ML-r²SCAN with HSE06's shift gives 50.3ZrO2–19.8Al2O3–29.9GeO2 glass (mol%) (remark: a learned potential made the glass; this method failed a lab check) a predicted Tauc gap energy ET of 5.3 eV.

ML-HSE06 predicts that the (11-20) surface of CdS (R3m) (from the bulk band edges) has an ionization potential (IP) of 6.7 eV.

ML-r²SCAN+rVV10 gives a (11-22) slab of ZnSc3 (P312) a vacuum work function of 3.4 eV.

ML-HSE06 with spin–orbit coupling gives Zn0.125Cd0.875Se/Zn0.5625Mg0.4375Se on Zn0.75Cd0.25Se(001) (remark: this method failed a lab check) a VBO (Zn0.125Cd0.875Se − Zn0.5625Mg0.4375Se) of 0.5 eV.

ML-r2SCAN gives Mn2SiBW (Cmmm) an electron-phonon resistivity at 300 K of 46 micro-ohm cm.

ML-r²SCAN+rVV10 predicts that Ge2SeS6 (P21) has a predicted band gap of 2.1 eV.

ML-r2SCAN gives a PdSb contact on GaAs(001) an interface energy per unit area of 0.8 J/m².

ML-rev-vdW-DF2 predicts that Nb5Ti10Te6 (P-62m) has a formation energy from the elements of -0.4 eV per atom.

ML-HSE06 gives MgIn2SnN4 (P21) a predicted band gap of 1.5 eV.

ML-r2SCAN gives the (103) surface of LaWN2 (Pnma) a vacuum work function of 3.3 eV.

an ML model of a dielectric-dependent hybrid with spin–orbit coupling predicts that β-AlGaO3/β-AlIn0.25Ga0.75O3, pseudomorphic on β-Al1.25Ga0.75O3(001) (remark: this method failed a lab check) has a VBO (β-AlGaO3 − β-AlIn0.25Ga0.75O3) of -0.1 eV.

ML-r2SCAN predicts that Sn2NiBa3O6 (P-3m1) has a hole effective mass mp* of 0.9 m0.